These calculated values have been blurred a little, so none is exact

Compound	Space group	Case	Theory	Remark	Result
baddeleyite (ZrO2)	-	Sc substituting for Zr next to Ti on the Zr site	approximate HSE06	-	binding energy of the complex formed via Sc_Zr(0) + Ti_Zr(0) → Sc_Zr–Ti_Zr(0) 0.08 eV
germanium	-	nearest-neighbor pair of a S_Ge substitution and In at a Ge site	approximate HSE06	a level of In_Ge–S_Ge(-1) may be missing	binding energy (positive if they attract) (In_Ge(-1) + S_Ge(0) → In_Ge–S_Ge(-1)) 0.3 eV
BN	F-43m	Si(i), q = +2, zinc-blende	approximate r2SCAN	-	long-range migration barrier (in all three dimensions) 4.92 eV
crystalline InGaZnO4, with Ga and Zn ordered in rows	-	complex of a tin atom occupying an indium site and a hydrogen atom at an interstitial site	approximate HSE06	-	binding energy (attraction positive) for Sn_In(+1) + H_i(+1) → Sn_In–H_i(+2) -0.64 eV
diamond cubic Si	-	nearest-neighbour pair of one C atom in an interstitial position and a single Al atom replacing Si	approximate HSE06	Al_Si–C_i(+1) can rearrange into a lower defect; Al_Si–C_i can rearrange into a lower defect	binding energy with the Fermi level at the valence band's top 1.57 eV
ZnTe	-	Al(Zn) diffusing via V(Zn) in the -1 charge state, zinc-blende	approximate HSE06	-	migration barrier (in all three dimensions) 1.93 eV
wurtzite GaN	-	phosphorus substituting for nitrogen next to the gallium vacancy	approximate HSE06	P_N–v_Ga can rearrange into a lower defect	transition level below conduction band (-1/-2) 0.55 eV
zinc-blende GaP	-	one Te atom in place of a host P atom next to Te substituting for P	approximate HSE06	the host may rearrange around Te_P–Te_P(0)	binding energy associated with Te_P(+1) + Te_P(+1) + 2 e⁻ → Te_P–Te_P(0) 0.43 eV
antiferrodistortive SrTiO3	-	Sc on the Ti sublattice with Al at a site normally held by Ti as its nearest neighbour	approximate HSE06	sensitive to the host's soft mode; the perfect host can distort, which the reference lacks; the host may rearrange around Al_Ti–Sc_Ti(0)	binding energy, neutral complex from neutral partners 0.54 eV
diamond	-	single B atom replacing C next to one Ge atom in place of a host C atom	approximate HSE06	-	binding energy when E_F lies at the conduction band's bottom -0.75 eV
wurtzite ZnO	-	Cu on Zn's site next to S on O's site	approximate HSE06	Cu_Zn–S_O can rearrange into a lower defect	binding energy with pair and constituents neutral -0.04 eV
fluorite CaF2	-	O replacing a F atom paired with a missing F atom	approximate HSE06	-	pair binding energy (O_F(-1) + v_F(+1) → O_F–v_F(0)) 0.86 eV